Estimates for ideal, clean interfaces

crystal	method	remark	work of separation [J/m²]
cubic ScAs(100) on cubic ScB12(110)	surrogate r²SCAN+rVV10	-	2.08
tetragonal MoB(001) on tetragonal MoO2(001)	surrogate r²SCAN+rVV10	-	2.16
orthorhombic Hf3AlN(001) on rhombohedral Ni3C(01-12)	surrogate r²SCAN+rVV10	-	4.44
cubic ThSe(100) on rhombohedral CaCN2(01-12)	surrogate r²SCAN+rVV10	this method failed a lab check: work of separation	0.63